These calculated values have been blurred a little, so none is exact.

The table lists the approximate r2SCAN (Ansatz, unrelaxed) electron injection barrier shift for B for Si in plane 3 (site 1, with 2 Ge and 2 Si as neighbours) at a contact of amorphous Ti0.50(Si,Ge)0.50 on Si0.5Ge0.5, sample 16 as about 0.15 eV.
Q: What is the approximate r2SCAN (VASP, relaxed) electron injection barrier shift for S in a void of the film (site 1, with 6 Si as neighbours) at a contact of amorphous Ti0.50Si0.50 on Si, wide sample 9? A: 0.1 eV.
The approximate r2SCAN (VASP, relaxed, force limit: 0.01, spin orbit: False) electron injection barrier shift for Sn for Si in plane 3 (site 1, with 4 Si as neighbours) at a contact of amorphous Ti0.50Si0.50 on Si, sample 3 is -0.05 eV.
As for the amorphous Ti$_{0.50}$(Si,Ge)0.50 contact to Si$_{0.5}$Ge$_{0.5}$ with Ge replaced by P at film site 6 (neighbouring atoms 7 Ti, 1 Ge and 1 Si, sample 4), the electron injection barrier shift with approximate r2SCAN (Ansatz, unrelaxed) comes out at 0.1 eV.
[approximate HSE06 + SOC] The electron injection barrier shift for the Se_Si defect at film site 1 of Si/a-Ti$_{0.50}$Si$_{0.50}$ interface sample 1 (coordination environment: 4 Ti, 1 Si) is -0.02 eV.
Within approximate HSE06 + SOC, the electron injection barrier shift for Sb for Si in plane 1 (site 1, with 3 Ti, 2 Ge and 1 Si as neighbours) at a contact of amorphous Ti0.62(Si,Ge)0.38 on Si0.5Ge0.5, sample 3 comes to -0.04 eV.
Using approximate r2SCAN (VASP, relaxed), we find that the electron injection barrier shift for P for Si in plane 3 (site 2, with 4 Si as neighbours) at a contact of amorphous Ti0.50Si0.50 on Si, sample 1 is -0.2 eV.
With exchange and correlation described by approximate HSE06 (VASP, unrelaxed), the electron injection barrier shift for phosphorus substituted for silicon at site 6 (next to 4 Ti and 3 Si) in atomic layer 1 of wide sample 4 of an amorphous Ti$_{0.50}$Si$_{0.50}$ contact on silicon is about 0.04 eV.
Approximate HSE06 + SOC | a-Pt$_{0.50}$Si$_{0.50}$/Si (contact sample 1, dopant: Sb_Si, plane 2, site 1, NN: 4 Si) | electron injection barrier shift | about -0.6 eV
Approximate HSE06 + SOC predicts the electron injection barrier shift for the amorphous Ti$_{0.50}$(Si,Ge)0.50 contact to Si$_{0.5}$Ge$_{0.5}$ with Ge replaced by Se at film site 1 (neighbouring atoms 4 Ti, 2 Ge and 1 Si, sample 22) to be about 0.0 eV.
For a-Ti$_{0.50}$Si$_{0.50}$/Si (contact sample 17, dopant: P_Si, plane 5, site 1, NN: 4 Si), the electron injection barrier shift at the approximate r2SCAN (VASP, unrelaxed, k points: 4) level of theory is about -0.92 eV.
Question: For the As-for-Si substitution in layer 5 of wide a-Ti$_{0.50}$(Si,Ge)0.50/Si$_{0.5}$Ge$_{0.5}$ interface sample 4 (site 1, NN: 3 Ge + 1 Si), what is the electron injection barrier shift in approximate HSE06 + SOC? Answer: -0.19 eV.
What does approximate r2SCAN (VASP, relaxed) give for the electron injection barrier shift of P substituting for Si in atomic layer 1 of the interface between amorphous Ti$_{0.50}$(Si,Ge)0.50 and Si$_{0.5}$Ge$_{0.5}$ (site 1, coordinated by 2 Ti and 3 Si, sample 16)? -0.2 eV.
The table lists the approximate HSE06 (Ansatz, unrelaxed, k points: 2) electron injection barrier shift for P for Ge in the film (site 3, with 5 Ti and 2 Ge as neighbours) at a contact of amorphous Ti0.50(Si,Ge)0.50 on Si0.5Ge0.5, sample 3 as 0.05 eV.
